Output of a DFT surrogate (not calculations):

We ran ML-r²SCAN with HSE06's shift on a-Si₀.₇₄Al₀.₂₆O₀.₈₉₆N₀.₆₄₉ (remark: a learned potential made the glass; this method failed a lab check) and found that its estimated Eg (Tauc) is 5.3 eV. We ran ML-r²SCAN+rVV10 on the NbPdTe₅ homobilayer (remark: this method failed a lab check) and found that its work of separation is 0.36 J/m2. When a platinum substitutional on sulfur in CuIrS₂ in P2₁/m, No. 11 is calculated with ML-r²SCAN+rVV10 with HSE06 band edges (remark: further charges may be stable), the trap level Et − Ev (-/0) is 0.9 eV. We ran ML-r²SCAN+rVV10 on P63/mmc Ho(0001) on I4/m Nb5Te4(110) (remark: this method failed a lab check) and found that its work of separation is 1.9 J/m2. We ran ML-r²SCAN on amorphous 79.5SiO₂-12.7Y₂O₃-7.8Al₂O₃ (mol%) (remark: a learned potential made the glass) and found that its εs is 6.8. When the (011) surface of Y15CoO16(O2)8 in Cm (from the bulk band edges) is calculated with ML-HSE, the ionization potential (IP) is 6.7 eV. When monolayer Sb2Te3 on Pb(111) is calculated with ML-r²SCAN+rVV10, the unrelaxed interfacial cleavage energy is 0.4 J/m2. We ran ML-r²SCAN with HSE06 band edges on C on P's site in BaYSnP3 in Cmcm (in the growth that favours it most) (remark: further charges may be stable) and found that its formation energy (EF = Eg/2) is 2.9 eV. When amorphous Al13As47Te40 is calculated with ML-r²SCAN with HSE06's shift (remark: a learned potential made the glass; this method failed a lab check), the estimated Eg (Tauc) is 0.8 eV. When KNi2H4 in P4/mmm is calculated with ML-r²SCAN, the E_f is -0.1 eV per atom. We ran ML-r²SCAN+rVV10 with HSE06 band edges on W(110) on BaO-ended BaZrO3(001) (cubic perovskite structure) and found that its φBn is 0.9 eV. When amorphous Ag57Al27Zn11W5 oxide is calculated with ML-r²SCAN with HSE06's shift (remark: a learned potential made the glass; this method failed a lab check), the estimated Eg (Tauc) is 2.7 eV. When a (001) slab of ordered RbLuMo₁.₅W₀.₅O₈ in P-1, No. 2 is calculated with ML-r²SCAN+rVV10, the specific surface energy is 0.4 J/m2. When Fe₃CoGa in Cm, No. 8 is calculated with ML-r²SCAN+rVV10, the unscreened plasma frequency is 5.6 eV. We ran ML-HSE on Ca3O2F2 in P21/c and found that its ε∞ is 2.7. We ran ML-r²SCAN on NdYIr₂B₂N₂ in P4mm, No. 99 (remark: 4f levels left out) and found that its estimated band gap is 0.0 eV.